ML estimates for known or invented materials:

[ML-r²SCAN + SOC] As2AlTe2BrF4 (space group C2/c, no. 15): r2SCAN-calculated gap including spin-orbit effects = 1.22 eV